Bi2Te3 (0001)/MgSe2 (110) interface; ML-r2SCAN+rVV10 (remark: this method failed a lab check); work of separation 0.30 J/m²
PtCoO2 (01-12)/Bi12SiO20 (110) interface; ML-r2SCAN+rVV10 (remark: this method failed a lab check); work of separation 0.96 J/m²
TaW3O12(NO2) (C2); ML-r2SCAN+U; formation energy -2.00 eV per atom
Pt3Si deposited on ZnS (110); ML-DFT-r2SCAN; interface energy 1.14 J/m²
Al6WO12 (R-3); ML-DFT-r2SCAN; mean linear thermal expansion at 300 K 6.1 ppm/K
BaGaBi2 (C2/c); ML-DFT-r2SCAN; predicted band gap 0.00 eV
Si0.47Sr0.29La0.24O1.59 glass; an ML model of a learned potential; density 4.11 g/cm³
Ag (001) bonded to GaN (10−10) (wurtzite structure); ML-r2SCAN+rVV10 with HSE06 band edges; electron barrier 1.41 eV
SrMn2Ga4NiO12 (C2/c); ML-r2SCAN+U and PBEsol+U; electronic permittivity 5.09
Si0.5625Ge0.3125Sn0.125–Si0.5625Ge0.34375Sn0.09375 heterointerface grown on Si0.75Ge0.25(001); ML-HSE06 with spin–orbit coupling (remark: this method failed a lab check); electron barrier from the first layer into the second 0.01 eV
Bi (0001)/K3As (0001) interface, fit 2; ML-r2SCAN+rVV10 (remark: this method failed a lab check); work of separation 0.43 J/m²
Ni2Si (100)/BaO (100) stack, fit 2; ML-r2SCAN+rVV10 with HSE06 band edges (remark: this method failed a lab check); electron barrier 0.66 eV